| Crystal | Space group | Method | Cohesive energy (E_coh) [eV/atom] |
|---|---|---|---|
| Mg6Hg4Te9Rh5S8 | P2 | ML-r²SCAN | 3.31 |
| Y2MgAg2 | C2/m | ML-r²SCAN | 3.35 |
| La2YSi3 | Fmmm | ML-r²SCAN | 5.17 |
| Zr6W | R-3 | ML-r²SCAN | 5.93 |
| HWSe3 | P2 | ML-r2SCAN+rVV10 | 4.15 |
| ordered Cs1.5Li0.5ThTe3 | C2/m | ML-r2SCAN+rVV10 | 4.09 |
| Sr3Ni2 | P63/mmc | ML-r²SCAN | 2.82 |
| LiSnSiPN4 | I-4 | ML-r²SCAN | 4.81 |
| Ca4AuSb3 | Cc | ML-r2SCAN+rVV10 | 3.73 |
| Sr2SnSbS5 | Cmc21 | ML-r2SCAN+rVV10 | 4.14 |
| Hf2AgAsSe3 | Pmm2 | ML-r²SCAN | 4.79 |
| RbTa4Cl11 | Pmma | ML-r²SCAN | 4.60 |
| Rb3GaSe3 | C2/m | ML-r2SCAN+rVV10 | 3.20 |
| Zr2AgAl2 | P6/mmm | ML-r²SCAN | 4.67 |
| CaPdSe2 | P2/m | ML-r2SCAN+rVV10 | 4.23 |
| MgNiN | P4/mmm | ML-r²SCAN | 4.13 |